ML estimates for possibly hypothetical materials (not first-principles results).

[ML-DFT-r2SCAN] W2MoMn3B4 (Amm2): compression modulus = 263 GPa